## Hf3Al4C6 [R-3m]
ML-r²SCAN results
longitudinal wave velocity: 7.33 km s⁻¹

## rhombohedral Ba3PdPt6B2 [R-3m]
ML-r²SCAN results
absorptive part ε2 of the complex permittivity for 633 nm light: 16.0

## tetragonal Ho4SnSbAu4 [P42/mnm]
ML-r²SCAN results
average imaginary part of the interband relative permittivity (800–2500 nm): 29.7

## monoclinic MgMoH3O4 [P2/c]
ML-r2SCAN+U+rVV10 results
longitudinal wave velocity: 5.88 km s⁻¹